Output of a DFT surrogate for real and hypothetical materials:

Te on I's site in AgHI2 (space group I4/mcm) (in the growth that favours it most) was studied in ML-r²SCAN with HSE06 band edges (remark: further charges may be stable), where its formation energy ΔEf with the Fermi level at the center of the bandgap equals 0.81 eV.
Si2Ag4Hg2TeSe6O (space group Cm) was studied in ML-r²SCAN and r²SCAN+rVV10, where its high-frequency dielectric constant equals 8.2.
Within ML-r²SCAN+rVV10, the TiN (001)/B-terminated aluminium diboride-type ScB2 (11−21) interface (remark: this method failed a lab check) is found to have an interfacial work of separation of 2.36 J m⁻².
Within ML-r²SCAN+rVV10, amorphous Cu35Nb34Al31 oxide (remark: a learned potential made the glass) is found to have an E of 93 GPa.
Within an ML model of the study of adsorption in HSE06 (starting from r²SCAN's structures), a (111) slab of PoReO4 (space group Fd-3m) is found to have an adsorption energy E_ads of H2O calculated with the HSE06 hybrid functional of -0.81 eV.
the Os (0001)/CrB-type TaB (101) interface was studied in ML-r²SCAN+rVV10 (remark: this method failed a lab check), where its interfacial work of separation equals 5.06 J m⁻².
A neutral O vacancy in TeMo3O8 (space group P-6m2) (O-rich) was studied in ML-r²SCAN+rVV10, where its formation enthalpy equals 3.24 eV.
SnB4O7 (space group Cc) was studied in ML-r²SCAN, where its hole effective mass equals 2.01 m₀.
β-In0.5Ga1.5O3/β-Al0.5Ga1.5O3 on β-Ga2O3(001) was studied in an ML model of a dielectric-dependent hybrid + spin-orbit coupling (remark: this method failed a lab check), where its band offset CBM(second layer) − CBM(first layer) equals 0.71 eV.
Within ML-r²SCAN, LaRu2Si2 (space group Im-3m) is found to have a shear modulus of elasticity of 80 GPa.
Within ML-r²SCAN with HSE06 band edges, Zn-site Li (Li(Zn)) in LaZnPO (space group P4/nmm) (remark: further charges may be stable) is found to have an acceptor ionization energy (-/0) of 0.00 eV.
Within ML-r²SCAN with HSE06 band edges, Mg-site Al (Al(Mg)) in Mg7Cd3Se2S8 (space group P3m1) (remark: further charges may be stable) is found to have a (0/+) donor level above the valence band of 2.24 eV.
the cubic MgS (100)/orthorhombic SrCO3 (101) heterointerface was studied in ML-r²SCAN+rVV10 with HSE06 band edges, where its band offset VBM(film) − VBM(substrate) equals 2.15 eV.
Sr3RhAu (space group P21/c) was studied in ML-r²SCAN, where its ħω_p equals 1.77 eV.
CaScTiIr2 (space group I-4m2) was studied in ML-r²SCAN, where its incompressibility equals 119 GPa.
Within ML-HSE, Hg2Si7O16 (space group P-4b2) is found to have a ΔEf of -2.45 eV per atom.